Neural-network predictions:

compound	symmetry	method	estimated band gap [eV]
FeV(BO3)2	R-3	ML-HSE06	2.37